A fitted model's guesses

Ba3Sr2Pb3O8 (space group F23) by ML-DD-r2SCANH with spin-orbit coupling => predicted E$_{g}$ 3.61 eV
KTlSnSe$_{5}$ (space group I4/mcm, #140) by ML-HSE => predicted E$_{g}$ 1.20 eV
Cu$_{2}$CrO$_{3}$(PO$_{4}$) (space group Cm, #8) by ML-HSE => predicted E$_{g}$ 2.34 eV
lead cadmium iodide (PbCdI₄) (space group No. 88) by ML-HSE => predicted E$_{g}$ 3.24 eV
TbSb$_{3}$O$_{9}$ (space group P2$_{1}$/m, #11) by ML-HSE (remark: 4f levels left out) => predicted E$_{g}$ 3.43 eV
BeAl$_{2}$Se$_{4}$ (space group Amm2, #38) by ML-HSE => predicted E$_{g}$ 2.28 eV
CdB$_{2}$O$_{4}$ (space group Pccn, #56) by ML-HSE => predicted E$_{g}$ 5.13 eV
BaZnClF3 (space group Cmc21) by ML-HSE => predicted E$_{g}$ 6.33 eV
BaSrTeS (space group Pca21) by ML-HSE => predicted E$_{g}$ 2.55 eV
Ca$_{3}$AgGe$_{2}$BP$_{10}$ (space group I4$_{1}$/amd, #141) by ML-HSE06+D3 => predicted E$_{g}$ 1.33 eV
Ta4BeSe4S4 (space group F-43m) by ML-G0W0 with spin-orbit coupling => predicted E$_{g}$ 0.68 eV
K$_{2}$HgGeS$_{4}$ (space group P$\bar{1}$, #2) by ML-GW (G₀W₀@HSE06) => predicted E$_{g}$ 3.94 eV
CsAgNpO3 (space group Cmcm) by ML-HSE => predicted E$_{g}$ 2.64 eV
CuAlZrS$_{4}$ (space group Imma, #74) by ML-HSE => predicted E$_{g}$ 0.80 eV
Th2SnO6 (space group P-3m1) by ML-G0W0 with spin-orbit coupling => predicted E$_{g}$ 5.50 eV
Cs$_{4}$Ba$_{3}$SrTi$_{4}$Ta$_{4}$O$_{24}$ (space group Cm, #8) by ML-DD-r2SCANH with spin-orbit coupling => predicted E$_{g}$ 4.04 eV
ZnSiInTe3 (space group P63/m) by ML-HSE => predicted E$_{g}$ 1.31 eV
Ho2MgGeTe5 (space group P3) by ML-HSE (remark: 4f levels left out) => predicted E$_{g}$ 1.33 eV
Na$_{2}$AgNO$_{4}$ (space group Pmn2$_{1}$, #31) by ML-HSE => predicted E$_{g}$ 3.18 eV
C$_{4}$H$_{6}$FeN$_{14}$ (space group I2$_{1}$2$_{1}$2$_{1}$, #24) by ML-HSE => predicted E$_{g}$ 2.78 eV
Ba$_{15}$YHf$_{4}$Ir$_{12}$O$_{48}$ (space group Cm, #8) by ML-HSE => predicted E$_{g}$ 0.62 eV
C$_{12}$H$_{14}$I$_{2}$N$_{2}$ (space group P2$_{1}$/c, #14) by ML-GW (G₀W₀@HSE06) => predicted E$_{g}$ 4.66 eV
FeSc$_{3}$O$_{6}$ (space group R$\bar{3}$, #148) by ML-HSE => predicted E$_{g}$ 3.88 eV
Cs$_{3}$Rb$_{3}$Na$_{3}$HoP$_{8}$O$_{26}$ (space group P2$_{1}$, #4) by ML-HSE (remark: 4f levels left out) => predicted E$_{g}$ 6.66 eV
Pt3IrS8 (space group R-3m) by ML-HSE => predicted E$_{g}$ 0.00 eV
Ca$_{4}$Ta$_{2}$O$_{9}$ (space group P$\bar{3}$c1, #165) by ML-HSE => predicted E$_{g}$ 6.22 eV
Y$_{4}$PdO$_{3}$ (space group Cmmm, #65) by ML-HSE => predicted E$_{g}$ 0.00 eV
barium cerium plutonium nitride (Ba₃Ce₂PuN₆) (space group No. 8) by ML-HSE => predicted E$_{g}$ 1.45 eV
Sc$_{12}$Ga$_{2}$PC$_{5}$S$_{4}$ (space group P$\bar{6}$m2, #187) by ML-HSE => predicted E$_{g}$ 0.00 eV
ZnO$_{2}$ (space group Pa$\bar{3}$, #205) by ML-HSE => predicted E$_{g}$ 4.49 eV
Li3Mn2Ge4O9 (space group P1) by ML-HSE => predicted E$_{g}$ 2.71 eV
LiGaCu2BiSbS6 (space group Pmn21) by ML-HSE => predicted E$_{g}$ 1.79 eV